Values estimated by a neural network (not simulated directly):

When magnesium gallium selenide (MgGa$_2$Se$_4$) (P$\bar{4}$2m) is calculated with ML-r2SCAN+rVV10 shifted to the HSE06 gap, the refractive index for 589 nm light polarised normal to the c axis is 2.62.
When Bi$_6$CoSn$_2$S$_{14}$ (P3) is calculated with ML-r2SCAN shifted to the HSE06 gap, the refractive index for 589 nm light polarised normal to the c axis is 3.34.
When Ba$_2$GeTe$_4$ (I$\bar{4}$2m) is calculated with ML-r2SCAN+rVV10 shifted to the HSE06 gap, the refractive index for 589 nm light polarised normal to the c axis is 3.37.
When RbNiCl3 (P63/mmc) is calculated with ML-r2SCAN+U shifted to the HSE06 gap, the refractive index for 589 nm light polarised normal to the c axis is 1.77.
When Sr$_6$As$_3$N (R$\bar{3}$) is calculated with ML-r2SCAN+rVV10 shifted to the HSE06 gap, the refractive index for 589 nm light polarised normal to the c axis is 3.08.
When SrTiWO$_6$ (P$\bar{3}$1c) is calculated with ML-r2SCAN shifted to the HSE06 gap, the refractive index for 589 nm light polarised normal to the c axis is 2.18.
When Sr$_8$PrBi$_7$S$_{20}$ (P$\bar{3}$m1) is calculated with ML-r2SCAN shifted to the HSE06 gap + SOC, the refractive index for 589 nm light polarised normal to the c axis is 3.50.
We ran ML-r2SCAN+U shifted to the HSE06 gap on PbGa$_3$Dy$_9$O$_{19}$ (P6$_3$mc) and found that its refractive index for 589 nm light polarised normal to the c axis is 2.05.